Q: What does ML-r2SCAN give for Nd₄Al₁₄Fe₉Co₇(011̄8) in #166?
A: The surface formation energy is 1.74 J m-2.

Task: estimate the ML-r2SCAN+rVV10 with HSE06 band edges result for a film of cubic ZrIr₃(100) on orthorhombic AlInN₂(010) [wurtzite (10-10)] (remark: this method failed a lab check).
Answer: electron Schottky barrier 0.71 eV

Q: What does ML-HSE06 give for LiCuZr₂F₁₁(101) in #2 (from the bulk band edges)?
A: The IP is 9.84 eV.

Task: estimate the ML-r2SCAN, quasi-harmonic to first order result for BaMn₂Si in #69.
Answer: direction-averaged linear expansion coefficient αL(300 K) computed with the r2SCAN functional 14.9 ×10⁻⁶ K⁻¹

Task: estimate the ML-r2SCAN result for CsPbInF₆(101) in #74 (from the bulk band edges).
Answer: IP 6.33 eV

Task: estimate the ML-HSE06 result for a Sb atom occupying a Sn lattice site in Ag₂ZnSnTe₄ in #82 (remark: further charges may be stable).
Answer: (+1/0) defect level above the top of the valence band 0.47 eV

Task: estimate the ML-r2SCAN+rVV10 result for Ba₆InP₂Te₃ in #146.
Answer: intraband plasma frequency 0.93 eV

Task: estimate the ML-r2SCAN result for AgFePd₂F₈ in #2.
Answer: shear modulus 16.7 GPa

Q: What does ML-r2SCAN+rVV10 with HSE06 band edges give for the Al(111)/1L-α-In₂Se₃ (octahedral In down) junction (remark: this method failed a lab check)?
A: The electron Schottky barrier is -0.44 eV.

Q: What does ML-r2SCAN give for Sr2Al3RhF16 in R-3?
A: The formation enthalpy is -3.57 eV per atom.

Task: estimate the ML-r2SCAN+rVV10 result for the neutral O vacancy in (H₅O₂)₂(SeO₄) in #114 (O-rich).
Answer: formation energy 1.21 eV

Task: estimate the ML-HSE06 result for a S atom occupying a P lattice site in MoFe₂P₁₂ in #60 (remark: further charges may be stable).
Answer: (+1/0) defect level above the top of the valence band 0.58 eV

Q: What does ML-r2SCAN+rVV10 give for the Pd(100)/1L-α-In₂Se₃ (octahedral In down) junction?
A: The unrelaxed W_sep is 2.12 J m-2.

Task: estimate the ML-r2SCAN result for amorphous Mo58N30Ta12 oxynitride with 50% N (remark: a learned potential made the glass).
Answer: static dielectric constant 17.4

Q: What does ML-r2SCAN+rVV10 give for the (113) surface of CrPd5Se in Amm2?
A: The WF is 4.87 eV.

Task: estimate the ML-r2SCAN with HSE06 band edges result for interstitial N in AlN in #186 (in the growth that favours it most) (remark: further charges may be stable).
Answer: defect formation energy at mid-gap 5.89 eV